Surrogate-model predictions

- Fm-3m ScB12(110) on Pm-3m LaPd3(111): ML-r²SCAN+rVV10 work of separation 3.17 J/m²
- ThGe(100) on top of hexagonal CdS(10$\bar{1}$0): ML-r²SCAN+rVV10 (remark: this method failed a lab check: work of separation) work of separation 1.07 J/m²
- SrTl(110) on top of perovskite CaSnO$_3$(001): ML-r²SCAN+rVV10 (remark: this method failed a lab check: work of separation) work of separation 1.99 J/m²
- TaO$_2$(100) on top of SiO$_2$(001) [I$\bar{4}$2d]: ML-r²SCAN+rVV10 (remark: this method failed a lab check: work of separation) work of separation 2.23 J/m²
- LaSb(100) on top of Fe$_3$Al(100): ML-r²SCAN+rVV10 work of separation 2.05 J/m²
- Nb$_3$Ge(111) on top of tetragonal ZrO$_2$(101): ML-r²SCAN+rVV10 (remark: this method failed a lab check: work of separation) work of separation 1.97 J/m²
- I41/amd Sn(100) on Fm-3m SrF2(110): ML-r²SCAN+rVV10 (remark: this method failed a lab check: work of separation) work of separation 0.28 J/m²
- Al(111)/rock salt-type VN(001) interface: ML-r²SCAN+rVV10 (remark: this method has passed no lab check, and failed one on pairs that react) work of separation 1.44 J/m²
- Pm-3m LaB6(111) on P6/mmm CoSn(0001): ML-r²SCAN+rVV10 work of separation 2.66 J/m²
- CsCl(110) on top of Nd$_2$O$_2$Se(01$\bar{1}$1): ML-r²SCAN+rVV10 work of separation 0.47 J/m²
- Fm-3m ThSe(100) on Pmmn Cu3Al(001): ML-r²SCAN+rVV10 work of separation 2.06 J/m²
- Nb$_5$Si$_3$(100) on top of Ni$_3$Si(110): ML-r²SCAN+rVV10 work of separation 5.08 J/m²